Crystal; Symmetry; Theory; Cohesive energy [eV/atom]
rhombohedral AlAg3Ti4; R-3; ML-DFT-r2SCAN; 3.94
K2CaV2SeO9; P-1; ML-DFT-r2SCAN; 5.09
orthorhombic MoIn2O6; Pnnm; ML-DFT-r2SCAN; 4.96
Tb2Ni2Zn; Immm; ML-DFT-r2SCAN; 4.29
monoclinic MgBi6Sr3Se13; P21/m; ML-r2SCAN+rVV10; 3.56
hexagonal TmNa3Si2O7; P63; ML-DFT-r2SCAN; 5.74
rhombohedral PtTi2N; R-3m; ML-DFT-r2SCAN; 6.35
orthorhombic BRuGa; Pnma; ML-DFT-r2SCAN; 5.43
monoclinic C18H15Br2NO2; Pc; ML-r2SCAN+rVV10; 5.04
VW2TaB4; Pmm2; ML-DFT-r2SCAN; 7.36
monoclinic Au6Pd3Mn8Th15N9; Pm; ML-DFT-r2SCAN; 5.76
tetragonal RhPt3Cu4Mg3Hf3La; P4/nmm; ML-DFT-r2SCAN; 5.08
orthorhombic SnPtCe3O9; Fmmm; ML-DFT-r2SCAN; 6.21
tetragonal Ir4Sr4Si; P42/n; ML-DFT-r2SCAN; 4.98
monoclinic IrNi35Te24; Pm; ML-DFT-r2SCAN; 3.85
hexagonal CrCa3C3; P63/m; ML-DFT-r2SCAN; 4.79